Machine-learning estimates, not calculations

formula  functional  remark  work of separation [J/m²]
fcc Rh(111)/hexagonal ZnS(0001)A [4H polytype]  surrogate r2SCAN+rVV10  this method failed a lab check: work of separation  1.84
orthorhombic FeAl6(111)/hexagonal Mg(0001)  surrogate r2SCAN+rVV10  -  1.5
cubic BaNbO3(110)/tetragonal AlInAs2(112) [zincblende (110)]  surrogate r2SCAN+rVV10  this method failed a lab check: work of separation  1.41
Fd-3m ZnGa2O4(110) on Fddd Ag2SeO4(011)  surrogate r2SCAN+rVV10  -  1.29
Al(111) bonded to cubic perovskite-structured KTaO3(110)  surrogate r2SCAN+rVV10  this method failed a lab check: a work of adhesion's change between two substrates  1.06
Imm2 Cu2SnTe3(121) on P4/mmm FePd(101)  surrogate r2SCAN+rVV10  -  1.87
fcc Th(100)/cubic LaTe(100)  surrogate r2SCAN+rVV10  -  1.22
tetragonal Hf2Si(211)/cubic LaH2(111)  surrogate r2SCAN+rVV10  -  2.03
fcc Ag(111)/monoclinic YNbO4(22-1)  surrogate r2SCAN+rVV10  this method failed a lab check: work of separation  0.7
tetragonal Ti4O5(001)/cubic BaZrO3(100)  surrogate r2SCAN+rVV10  this method failed a lab check: work of separation  2.63
ε-GaSe(0001)/antifluorite Mg2Si(111)  surrogate r2SCAN+rVV10  -  0.36
Cmce Bi2TeO6(110) on Fm-3m BaO(100)  surrogate r2SCAN+rVV10  -  1.04
cubic AlP(110)/rock-salt KI(110)  surrogate r2SCAN+rVV10  -  0.38
cubic CoAl(100)/orthorhombic Pd3S(001)  surrogate r2SCAN+rVV10  -  3.76
Im-3m Nb(100) on P4/mcc NbTe4(100)  surrogate r2SCAN+rVV10  -  2.77
P63/mmc Zn(10-10) on I4/mmm KAgO(110)  surrogate r2SCAN+rVV10  this method failed a lab check: work of separation  0.6
tetragonal Sn(101)/fluorite ThO2(111)  surrogate r2SCAN+rVV10  this method failed a lab check: work of separation  0.51
Fm-3m Pd(111) on I41md TaAs(001)  surrogate r2SCAN+rVV10  -  5.42
P4/mmm CoPt(100) on Fm-3m Rb2Se(110)  surrogate r2SCAN+rVV10  this method failed a lab check: work of separation  1.11
tetragonal Ta3B2(100)/D03 Fe3Si(100)  surrogate r2SCAN+rVV10  -  5.81
Pd(001) bonded to Ti-terminated aluminium diboride-structured TiB2(0001)  surrogate r2SCAN+rVV10  this method has passed no lab check, and failed one on pairs that react  6.08
Ca(111) bonded to Zr-terminated orthorhombic perovskite-structured SrZrO3(010)  surrogate r2SCAN+rVV10  this method failed a lab check: a work of adhesion's change between two substrates  1.2
cubic V3Sb(100)/orthorhombic FeAl6(111)  surrogate r2SCAN+rVV10  -  3.32
cubic SrSe(100)/orthorhombic In4Te3(010)  surrogate r2SCAN+rVV10  -  0.28
cubic Mo3Ge(110)/hexagonal Re(10-11)  surrogate r2SCAN+rVV10  -  5.49
Sr(001) bonded to VSi-terminated A15-structured V3Si(001)  surrogate r2SCAN+rVV10  this method has passed no lab check, and failed one on pairs that react  1.95
hexagonal TaSi2(10-10)/cubic ZrRu(100)  surrogate r2SCAN+rVV10  -  5.14
orthorhombic BaPd(010)/hexagonal Ti(10-10)  surrogate r2SCAN+rVV10  -  1.95
tetragonal CoSn2(110)/rutile IrO2(110)  surrogate r2SCAN+rVV10  -  2.26
tetragonal ZrO2(101)/cubic ZnSe2(110)  surrogate r2SCAN+rVV10  -  0.67
I41/a BaMoO4(001) on F-43m AlP(110)  surrogate r2SCAN+rVV10  -  0.88
Zr(0001) bonded to C(001) (diamond type)  surrogate r2SCAN+rVV10  this method failed its lab check  4.46